Crystal, Space group, Case, Theory, Remark, Ionization energy [eV]
LaSmSiO5, C2/m, "(20-1) surface, from the bulk band edges", ML-r2SCAN, 4f levels left out, 6.44
SrEr2Se4, Pnma, "(110) surface, from the bulk band edges", ML-r2SCAN, 4f levels left out, 5.89
SrGe7P12, R-3, "(02-21) surface, from the bulk band edges", ML-HSE06, -, 5.16
Cs2Na2GeO4, P-1, "(101) surface, from the bulk band edges", ML-HSE06, -, 4.02
BaAlGa3O7, Cmme, "(110) surface, from the bulk band edges", ML-HSE06, -, 7.85
Li2ZnSiSb4, I-42m, "(001) surface, from the bulk band edges", ML-HSE06, -, 3.99
K2SnAs2S6, P-3, "(0001) surface, from the bulk band edges", ML-r2SCAN+rVV10, -, 4.20
C2H6OS, P2_1/c, "(101) surface, from the bulk band edges", ML-r2SCAN+rVV10, -, 5.77
AgCoAsO4, P-1, "(001) surface, from the bulk band edges", ML-r2SCAN+U, -, 6.19
ordered Zr0.5Ti0.5O2, R3, "(10-17) surface, from the bulk band edges", ML-HSE06, -, 8.39
LaCo3Cr4O12, Im-3, "(111) surface, from the bulk band edges", ML-r2SCAN+U, -, 5.39
CaSnN2, Pna21, "(100) surface, from the bulk band edges", ML-r2SCAN, -, 4.27
BaCo2V2O8, P2_1/m, "(001) surface, from the bulk band edges", ML-r2SCAN+U, -, 5.65
Zn2Cr7O11, C2/m, "(001) surface, from the bulk band edges", ML-r2SCAN, -, 4.08
Cs3W2N5, P-3m1, "(0001) surface, from the bulk band edges", ML-HSE06, -, 3.36
C17H17N3O4, P1, "(100) surface, from the bulk band edges", ML-HSE06, -, 5.82
Cs2LiV4S7, I-4, "(110) surface, from the bulk band edges", ML-HSE06, -, 4.34
C4H10N4O2, P-1, "(120) surface, from the bulk band edges", ML-HSE06, -, 6.62
Ga2MoO6, Pbcn, "(010) surface, from the bulk band edges", ML-r2SCAN+rVV10, -, 7.91
VPSe3, C2/m, "(100) surface, from the bulk band edges", ML-HSE06, -, 5.63
BaPdO2, Cmcm, "(100) surface, from the bulk band edges", ML-r2SCAN, -, 3.34
Sb2H4LiO5P, P2_1/c, "(010) surface, from the bulk band edges", ML-r2SCAN+rVV10, -, 5.94
Ba5Li2MgCd2P6, P-3m1, "(0001) surface, from the bulk band edges", ML-HSE06, -, 3.29
Zn2ZrGeN4, P-3m1, "(10-10) surface, from the bulk band edges", ML-r2SCAN, -, 4.72